Properties predicted by machine learning

We ran ML-r2SCAN+rVV10 with HSE06 band edges on P63/mmc MnTe(10-10) grown on Pmc21 AlGaN2(010) [wurtzite (10-10)] and found that its band offset VBM(film) − VBM(substrate) is 2.24 eV.

We ran ML-r2SCAN+rVV10 with HSE06 band edges on Pm-3m CsCl(110) grown on Pm-3m Mg3NF3(100), fit 2 and found that its band offset VBM(film) − VBM(substrate) is -1.57 eV.

We ran ML-r2SCAN+rVV10 with HSE06 band edges on Fm-3m LiBr(100) grown on I4/mmm Ba2ZrO4(001) and found that its band offset VBM(film) − VBM(substrate) is -0.10 eV.

When Fm-3m KCl(100) on Pa-3 RuSe2(100) is calculated with ML-r2SCAN+rVV10 with HSE06 band edges, the band offset VBM(film) − VBM(substrate) is -2.40 eV.